Approximate values from a learned model for materials that may not exist (not simulated directly).

Compound; Symmetry; Method; R2SCAN gap with the coupling [eV]
Ca2Ti3O8; P21/m; ML-r2SCAN+SOC; 3.25